Q: What does ML-r²SCAN give for Zr$_{2}$ON$_{2}$(101) surface (I4/mmm, #139)?
A: The surface formation energy is 1.21 J m-2.

Q: What does ML-r²SCAN give for a-BaO–Nb$_{2}$O$_{5}$–La$_{2}$O$_{3}$–SiO$_{2}$ (52.7 mol% BaO, 26.4 mol% Nb$_{2}$O$_{5}$, 8.8 mol% La$_{2}$O$_{3}$, 12.2 mol% SiO$_{2}$) (remark: a learned potential made the glass)?
A: The total dielectric constant (electronic + ionic) is 15.3.

Q: What does ML-r²SCAN give for CdZr$_{5}$Si$_{8}$ (P$\bar{6}$m2, #187)?
A: The resistivity ρ at 300 K is 39.6 μΩ-cm.

Q: What does ML-r²SCAN give for PbAs$_{2}$O$_{6}$(10$\bar{1}$1) surface (P$\bar{3}$1m, #162)?
A: The IP is 7.14 eV.

Q: What does ML-r2SCAN+rVV10 give for C2/m TaSb2(10-1) on Pm-3m FeNi3(111) (remark: this method failed a lab check)?
A: The work of separation per unit area is 2.19 J m-2.

Task: estimate the ML-r2SCAN+rVV10 result for the tungsten disilicide (110)–1L tin selenide interface.
Answer: rigid work of separation 1.54 J m-2

Q: What does ML-r2SCAN+rVV10 with HSE06 band edges give for the ilmenite-type calcium stannate (0001)/cubic SiC$_{2}$N$_{4}$(111) heterojunction?
A: The valence band lineup (CaSnO$_{3}$ measured from SiC$_{2}$N$_{4}$) is -0.79 eV.

Q: What does ML-r²SCAN give for Co and Sr on each other's sites in Sr3CoC4 (Immm) (charge: 0)?
A: The defect formation energy E$_{form}$ of a closely spaced antisite pair is 5.10 eV.